Estimated by a model fitted to DFT

| formula | symmetry | case | method | remark | result |
|---|---|---|---|---|---|
| LaAlO3 | R-3c | Re on interstitial sites in the +1 charge state, rhombohedral | ML-r2SCAN | - | migration energy 1.89 eV |
| rutile TiO2 | P42/mnm | Fe_Ti substitutional defect in the first coordination shell of an interstitial Be atom | surrogate HSE06 | shallow levels aren't counted | location of ε(+1/0) above the valence band edge 2.93 eV |
| rutile SnO2 | P42/mnm | substitutional As on the Sn site directly beside Ga occupying one Sn site | ML-HSE06 | shallow levels aren't counted | ε(+1/0) referenced to the valence band edge 0.46 eV |
| bixbyite In2O3 | Ia-3 | W_In-Be_i complex | estimated HSE06 | - | binding energy associated with W_In(+3) + Be_i(+2) → W_In–Be_i(+5) -1.89 eV |
| cubic GaAs | - | substitutional In on the Ga sublattice next to interstitial Be | ML-estimated HSE06 | shallow levels aren't counted | +2/0 level below the conduction band minimum 0.33 eV |
| α-Al2O3 | - | Ga replacing an Al atom next to a Se atom occupying an O site | ML-predicted HSE06 | - | fixed-charge binding energy for Ga_Al(-2) + Se_O(0) → Ga_Al–Se_O(-2) 0.81 eV |
| SiC | P63mc | diffusing Mg interstitials with charge 0, 4H | estimated r2SCAN | - | energy barrier for diffusion (excluding formation) 2.11 eV |
| wurtzite AlN | P63mc | nearest-neighbour configuration of As substituting for N and Mg substituting for Al | estimated HSE06 | shallow levels aren't counted | E(+3/+2) − E_VBM 0.66 eV |
| BeO | P63mc | Ru migration by the interstitial mechanism, wurtzite, charge +2 | ML-r2SCAN | - | hopping barrier for long-range diffusion 2.51 eV |
| diamond-cubic Ge | Fd-3m | Ag_Ge-Bi_Ge complex | ML-HSE06 | - | Fermi-level-dependent binding energy at mid-gap 0.69 eV |
| monoclinic ZrO2 | P21/c | nearest-neighbour pair of Si at a site normally held by Zr and Ge occupying one Zr site | surrogate HSE06 | - | complex binding energy, Ge_Zr(0) + Si_Zr(0) → Ge_Zr–Si_Zr(0) 0.61 eV |
| zinc-blende GaSb | F-43m | 1NN complex of a single Cd atom replacing Ga with substitutional Mo on the Ga site | surrogate HSE06 | - | binding energy (positive if they attract) (between neutral defects) 0.6 eV |